Estimated by a model fitted to DFT

1. hexagonal Nb$_{4}$AlC$_{3}$(0001) on cubic BaSe(100): ML-predicted r²SCAN+rVV10 (remark: this method failed a lab check: work of separation) separation work 1.17 J/m^2
2. TaB(101) covered by Al$_{3}$Sc(111): ML-predicted r²SCAN+rVV10 (remark: this method has passed no lab check, and failed one on pairs that react) ideal work of separation (W$_{sep}$) 3.4 J/m^2
3. cubic ZrRu(100) on rock-salt MgO(100): ML-predicted r²SCAN+rVV10 (remark: this method failed a lab check: work of separation) separation work 1.37 J/m^2
4. R-3c LaCuO3(11-20) on Ibam Ti6Ge5(010): ML-predicted r²SCAN+rVV10 separation work 5.06 J/m^2
5. γ′-Cu$_{3}$Al(001) on cubic LaPb$_{3}$(110): ML-predicted r²SCAN+rVV10 separation work 1.82 J/m^2
6. hexagonal TaB$_{2}$(10$\bar{1}$2) on cubic RbHgF$_{3}$(100): ML-predicted r²SCAN+rVV10 (remark: this method failed a lab check: work of separation) separation work 3.27 J/m^2
7. fcc Cu(111) on cubic HfB$_{12}$(111): ML-predicted r²SCAN+rVV10 separation work 4.16 J/m^2
8. hexagonal NbN(10$\bar{1}$0) on cubic Mo$_{3}$Ge(110): ML-predicted r²SCAN+rVV10 separation work 3.53 J/m^2